formula & theory & remark & conduction-band offset (second layer minus the first layer) [eV] \\
\hline
InAs$_{1-x}$Sb$_x$ (x = 0.0625)/In$_{0.6875}$Al$_{0.3125}$As$_{0.75}$Sb$_{0.25}$ heterostructure (substrate: GaSb(001)) & ML-HSE06 + spin-orbit coupling & this method failed a lab check & 0.5 \\
In$_{0.25}$Al$_{0.75}$As$_{0.6875}$P$_{0.3125}$/Ge$_{1-x}$Sn$_x$ (x = 0.0625) heterostructure (substrate: GaAs(001)) & ML-HSE06 + spin-orbit coupling & this method failed a lab check & -0.1 \\
In$_{0.25}$Al$_{0.5625}$Ga$_{0.1875}$N/Mg$_{0.25}$Cd$_{0.0625}$Zn$_{0.6875}$O heterostructure (substrate: ZnO(0001)) & ML-HSE06 + spin-orbit coupling & this method failed a lab check & -0.2 \\
In$_{0.75}$Al$_{0.0625}$Ga$_{0.1875}$P/Al$_{0.125}$Ga$_{0.875}$As$_{0.25}$P$_{0.75}$ heterostructure (substrate: GaAs$_{0.5625}$Sb$_{0.4375}$(001)) & ML-HSE06 + spin-orbit coupling & this method failed a lab check & 0.0 \\